Surrogate-model predictions

- Hf₃AlN (001) on top of MoN (112̄0): ML-predicted r2SCAN+rVV10 work of interfacial separation 4.1 J m-2